Machine-learning estimates, not calculations

Formula & Theory & Work per unit area to separate the interface into two free surfaces [J m-2] \\
\hline
TaAs2 (20-1)/Ni (100) interface & surrogate r2SCAN+rVV10 & 3.23 \\